Predictions of a model fitted to DFT for real and hypothetical materials (not calculations)

With ML-r²SCAN, we obtain for a (103)-oriented surface of CaClBr in #129 a surface energy γ of 0.23 J/m2.

Calculations on a (11-20)-oriented surface of V3N2 in #167 with ML-r2SCAN+rVV10 yield a surface energy γ of 3.14 J/m2.

Calculations on a (0001)-oriented surface of Sc2Nb4C3N3 in #164 with ML-PBEsol yield a surface energy γ of 2.89 J/m2.

Calculations on the (10-2) surface of CuP2O6 in P21/c with ML-r2SCAN+U+rVV10 yield a surface energy γ of 0.67 J/m2.

With ML-r²SCAN, we obtain for a (010)-oriented surface of KCdVO4 in #63 a surface energy γ of 0.50 J/m2.

With ML-r2SCAN+rVV10, we obtain for a (12-2)-oriented surface of K5PdBr7Cl2 in #1 a surface energy γ of 0.23 J/m2.

With ML-r2SCAN+rVV10, we obtain for a (10-10)-oriented surface of Sr2GaAl in #194 a surface energy γ of 0.64 J/m2.

With ML-r²SCAN, we obtain for a (01-1)-oriented surface of LiGaBr4 in #2 a surface energy γ of 0.05 J/m2.

Calculations on a (310)-oriented surface of MgFe2O4 in #227 with ML-r2SCAN+rVV10 yield a surface energy γ of 1.62 J/m2.

Calculations on the (100) surface of Co2Ti3O8 in C2/m with ML-r²SCAN yield a surface energy γ of 0.70 J/m2.

With ML-r²SCAN, we obtain for the (105) surface of CaIr2Al2 in I4/mmm a surface energy γ of 1.50 J/m2.

Calculations on a (0001)-oriented surface of KNa3Si8 in #191 with ML-r²SCAN yield a surface energy γ of 0.34 J/m2.

With ML-r2SCAN+rVV10, we obtain for the (10-11) surface of In5Ni2Bi3P2Ir3 in P-31m a surface energy γ of 0.99 J/m2.

With ML-r²SCAN, we obtain for the (001) surface of Ge2Se3S in Cm a surface energy γ of 0.05 J/m2.

With ML-r²SCAN, we obtain for a (010)-oriented surface of K3GeO3(NH2) in #2 a surface energy γ of 0.31 J/m2.

With ML-r²SCAN, we obtain for a (11-26)-oriented surface of U3Ag4P4 in #161 a surface energy γ of 0.98 J/m2.